Estimated by a model fitted to DFT

{"compound": "Fm-3m Au(110) on Fm-3m Rh(100)", "method": "ML-estimated r²SCAN+rVV10", "ideal work of separation [J m-2]": 3.3}